Machine-learning estimates, not calculations

According to estimated r2SCAN+rVV10, cubic TiIr3(110) on rhombohedral Y6WO12(01-12) (remark: this method failed a lab check: work of separation) has a W_sep of 2.1 J/m2.
According to estimated r2SCAN+rVV10, cubic LaH2(111) on hexagonal CdS(10-10) (remark: this method failed a lab check: work of separation) has a W_sep of 1.3 J/m2.
According to estimated r2SCAN+rVV10, NiAs-type RhTe(10-11) on hexagonal LaGa2(0001) has a W_sep of 2.9 J/m2.
According to estimated r2SCAN+rVV10, fluorite-type PtIn2(110) on cubic Nb3Pt(110) has a W_sep of 3.2 J/m2.
According to estimated r2SCAN+rVV10, orthorhombic LaYO3(110) on cubic TiNiSn(110) has a W_sep of 1.6 J/m2.
At the estimated r2SCAN+rVV10 level, I4/mmm MoSi2(001) on R-3m Ti5Al2C3(0001) shows a W_sep of 4.6 J/m2.
According to estimated r2SCAN+rVV10, cubic YPd3(110) on monoclinic Ta2Se3(10-1) has a W_sep of 1.6 J/m2.
According to estimated r2SCAN+rVV10, cubic Sr3SnO(110) on D88 Ti5Si3(10-10) has a W_sep of 1.5 J/m2.